compound	space group	system	functional	remark	transition level above valence band (0/-1) [eV]
PKU-5 (Al4B6O15)	-	N on O's site	ML-r2SCAN with HSE06 band edges	further charges may be stable	3.35
K3In8As4P5	Cmce	Fe on K's site	ML-HSE06 hybrid DFT	further charges may be stable	1.07
Rb5HfCdP3O13	Pnma, orthorhombic	Cd(Rb) center	ML-r2SCAN with HSE06 band edges	further charges may be stable	4.05
silver zinc aluminum sulfide AgZn2AlS4	I-42m, tetragonal	Li(Zn) center	ML-DD-RSH-CAM	further charges may be stable	0.65
Ga4BiSbN6	I222, orthorhombic	Zn(Ga) center	ML-r2SCAN with HSE06 band edges	further charges may be stable	0.16
germanium monosulfide (GeS)	Pnma, orthorhombic	Ga(Ge) center	ML-HSE06 hybrid DFT	further charges may be stable	0.63
ordered In0.2Al0.8Sb	Imm2, orthorhombic	substitutional vanadium on the antimony site	ML-r2SCAN+rVV10 with HSE06 band edges	further charges may be stable	0.49
barium yttrium gold telluride BaYAuTe3	P-1, triclinic	Mg(Y) center	ML-r2SCAN+rVV10 with HSE06 band edges	further charges may be stable	0.01
Cd3BeTe4	P-43m	N on Te's site	ML-HSE06 hybrid DFT	further charges may be stable	0.11
ordered ZnTe0.75Se0.25	P-43m, cubic	Co(Zn) center	ML-HSE06 hybrid DFT	further charges may be stable	1.57
YTaO4	C2/c	Cr on Ta's site	ML-HSE06 hybrid DFT	further charges may be stable	2.05
MgZn2N2	P-3m1	Li on Mg's site	ML-r2SCAN with HSE06 band edges	further charges may be stable	0.00
Ra(OH)I	Pnma, orthorhombic	V(I) center	ML-HSE06 hybrid DFT	further charges may be stable	4.83
lithium orthoantimonate (Li3SbO4)	I-43m, cubic	Sb(Li) center	ML-HSE06 hybrid DFT	further charges may be stable	4.37
YSbSe3	P21/m, monoclinic	Sb(Se) center	ML-r2SCAN+rVV10 with HSE06 band edges	further charges may be stable	0.37
calcium bismuth selenide Ca2Bi2Se5	P-3m1, trigonal	As(Se) center	ML-HSE06 hybrid DFT	further charges may be stable	0.10